Rough figures, taken from calculations and perturbed at random

At the approximate HSE06 level, a complex of carbon at a nitrogen site and a C_N substitution in β-Si3N4 shows a binding energy (positive if they attract) (C_N(-1) + C_N(-1) → C_N–C_N(-2)) of -0.55 eV.
At the approximate HSE06 level, the Zn_Si-H_i complex in Si-I shows a binding energy (positive if they attract) (between neutral defects) of 2.28 eV.
According to approximate HSE06, Hf on Al's site next to O on N's site in wurtzite AlN has a binding energy (positive if they attract) (Hf_Al(+1) + O_N(+1) → Hf_Al–O_N(+2)) of -0.32 eV.
According to approximate HSE06, N on O's site next to W on Hf's site in HfZrO4 (Pc) (an ordered alloy) (remark: a level of N_O–W_Hf may be missing) has a binding energy (positive if they attract) (between neutral defects) of 2.23 eV.
At the approximate HSE06 level, the Si monovacancy directly beside one O atom in an interstitial position in 4H-SiC (remark: v_Si–O_i can rearrange into a lower defect; v_Si can rearrange into a lower defect) shows a pair binding energy (v_Si(0) + O_i(+1) → v_Si–O_i(+1)) of 3.64 eV.
At the approximate HSE06 level, a nearest-neighbor pair of Si in place of one As atom and Mg replacing a Ga atom in zinc-blende GaAs shows a binding energy (positive if they attract) (Fermi level at the conduction band's bottom) of -0.96 eV.
At the approximate HSE06 level, Y in place of one Hf atom beside a N_O substitution in monoclinic HfO2 shows an energy released by the reaction N_O(-1) + Y_Hf(-1) → N_O–Y_Hf(-2) of -0.63 eV.
According to approximate HSE06, B on C's site next to Si on C's site in C (Fd-3m) has a binding energy for all-neutral constituents of 0.17 eV.
According to approximate HSE06, a missing O atom beside a Ca_Zr substitution in monoclinic ZrO2 (P21/c) has a binding energy of the pair in charge state -1 of 0.71 eV.
According to approximate HSE06, Ga on Si's site next to Sn on Si's site in α-quartz SiO2 (remark: the host may rearrange around Ga_Si–Sn_Si(+1)) has a pair binding energy (Ga_Si(+1) + Sn_Si(0) → Ga_Si–Sn_Si(+1)) of 0.2 eV.
At the approximate HSE06 level, the first-neighbour pair formed by S occupying one N site and one Si atom in place of a host B atom in BN (F-43m) shows a pair binding energy at total charge 0 of 0.83 eV.
According to approximate HSE06, the P monovacancy adjacent to Zn occupying one In site in cubic InP (F-43m) has a binding energy (positive if they attract) (Zn_In(-1) + v_P(+1) → Zn_In–v_P(0)) of 0.9 eV.
At the approximate HSE06 level, substitutional N on the O sublattice paired with N replacing an O atom in rutile SnO2 shows a binding energy (positive if they attract) (N_O(-1) + N_O(-1) → N_O–N_O(-2)) of -0.37 eV.
At the approximate HSE06 level, a complex of the V_Sb defect and a single H interstitial at nearest-neighbour separation in zinc-blende GaSb (F-43m) (remark: v_Sb–H_i can rearrange into a lower defect; v_Sb can rearrange into a lower defect) shows a binding energy (positive if they attract) (between neutral defects) of 2.74 eV.
At the approximate HSE06 level, Na on Mg's site next to Ti on Mg's site in MgO (Fm-3m) shows a complex binding energy, Na_Mg(-1) + Ti_Mg(+1) → Na_Mg–Ti_Mg(0) of 0.3 eV.
At the approximate HSE06 level, the F_O-H_i complex in bromellite (BeO) shows a binding energy of the -2 complex of 0.06 eV.
According to approximate HSE06, a nearest-neighbor pair of a vacancy on the Zn site and an In_Zn substitution in wurtzite ZnO has an association energy for In_Zn(+1) + v_Zn(-1) → In_Zn–v_Zn(0) of 0.92 eV.
According to approximate HSE06, the F_O-H_i complex in HfSiO4 (I41/amd) has a neutral binding energy of 4.12 eV.
According to approximate HSE06, a complex of H at an interstitial site and substitutional Cl on the S site at nearest-neighbour separation in bulk 2H-MoS2 has an energy released by the reaction Cl_S(0) + H_i(0) → Cl_S–H_i(0) of 0.51 eV.
At the approximate HSE06 level, the W monovacancy as a nearest neighbour of a single W vacancy in 2H-WS2 (P63/mmc) shows a binding energy in the neutral charge state of 2.89 eV.
According to approximate HSE06, Si on Ge's site next to Y on Ge's site in α-quartz GeO2 (remark: Si_Ge–Y_Ge can rearrange into a lower defect; the host may rearrange around Si_Ge–Y_Ge(+2); Y_Ge can rearrange into a lower defect; the host may rearrange around Y_Ge(+2); a lower state of Y_Ge(+2) may be missing) has an energy lowering upon pairing, Si_Ge(0) + Y_Ge(+2) → Si_Ge–Y_Ge(+2) of -0.09 eV.
At the approximate HSE06 level, Cl on Se's site next to Ta on W's site in 2H-WSe2 shows a binding energy of the pair in charge state 0 of 0.68 eV.
According to approximate HSE06, Be replacing a Ga atom paired with Zn on the Ga site in β-Ga2O3 (C2/m) has a neutral-state association energy of 0.2 eV.
At the approximate HSE06 level, Sn on In's site next to Zn on In's site in bixbyite In2O3 (Ia-3) shows an association energy for Sn_In(+1) + Zn_In(-1) → Sn_In–Zn_In(0) of 0.23 eV.
At the approximate HSE06 level, the nearest-neighbour pair of the Na-on-Sn substitution and one Y atom in place of a host Sn atom in tetragonal SnO shows an energy lowering upon pairing, Na_Sn(-1) + Y_Sn(+1) → Na_Sn–Y_Sn(0) of 0.25 eV.
According to approximate HSE06, a complex of a Ge_La substitution and interstitial H in hexagonal La2O3 has a binding energy of the +2 complex of 0.67 eV.
According to approximate HSE06, the Al_Sc-V_O complex in bixbyite Sc2O3 has a fixed-charge binding energy for Al_Sc(0) + v_O(0) → Al_Sc–v_O(0) of 0.1 eV.
At the approximate HSE06 level, the nearest-neighbour pair of H at an interstitial site and substitutional P on the Si site in orthorhombic Si2N2O (remark: some electrons of P_Si–H_i(-4) may be the host's own; P_Si–H_i(-4) may not be converged; the host may rearrange around P_Si–H_i(-4); some electrons of P_Si(-3) may be the host's own) shows a binding energy (attraction positive) for P_Si(-3) + H_i(-1) → P_Si–H_i(-4) of -0.48 eV.